Predictions of a model fitted to DFT for real and hypothetical materials (not calculations).

Calculations on Pm-3n Nb3Te(100) on P42/mnm SnO2(100) with ML-r²SCAN+rVV10 (remark: this method failed a lab check) yield a work of separation per unit area of 3.5 J/m².
With ML-r²SCAN+rVV10, we obtain for InSiTe<sub>3</sub>(0001)/Ta<sub>3</sub>N<sub>5</sub>(001) (remark: this method failed a lab check) a work of separation per unit area of 0.5 J/m².
Calculations on Fd-3m ZrW2(111) on Immm Rb2PtS2(001), fit 2 with ML-r²SCAN+rVV10 (remark: this method failed a lab check) yield a work of separation per unit area of 0.9 J/m².
With ML-r²SCAN+rVV10, we obtain for BiOBr(001)/InP(110) (remark: this method failed a lab check) a work of separation per unit area of 0.2 J/m².
With ML-r²SCAN+rVV10, we obtain for Mg<sub>2</sub>Ge(110)/A15 W(110) (remark: this method failed a lab check) a work of separation per unit area of 3.1 J/m².
With ML-r²SCAN+rVV10, we obtain for Pt(110)/Bi<sub>2</sub>Ru<sub>2</sub>O<sub>7</sub>(100) (remark: this method failed a lab check) a work of separation per unit area of 2.0 J/m².
With ML-r²SCAN+rVV10, we obtain for Pt<sub>5</sub>Se<sub>4</sub>(001)/Cu<sub>3</sub>Au(100), fit 3 (remark: this method failed a lab check) a work of separation per unit area of 2.0 J/m².
Calculations on PtCoO<sub>2</sub>(0001)/cubic ZnS(110) with ML-r²SCAN+rVV10 (remark: this method failed a lab check) yield a work of separation per unit area of 2.8 J/m².
With ML-r²SCAN+rVV10, we obtain for NbP(001)/LaCu<sub>2</sub>(10-11) (remark: this method failed a lab check) a work of separation per unit area of 3.1 J/m².
With ML-r²SCAN+rVV10, we obtain for PbSe(110)/SrIn<sub>2</sub>O<sub>4</sub>(101), fit 4 (remark: this method failed a lab check) a work of separation per unit area of 0.9 J/m².
With ML-r²SCAN+rVV10, we obtain for Cu(110)/SrWO<sub>4</sub>(001) (remark: this method failed a lab check) a work of separation per unit area of 0.7 J/m².
With ML-r²SCAN+rVV10, we obtain for CaCl<sub>2</sub>(110)/WSe<sub>2</sub>(0001) (remark: this method failed a lab check) a work of separation per unit area of 0.1 J/m².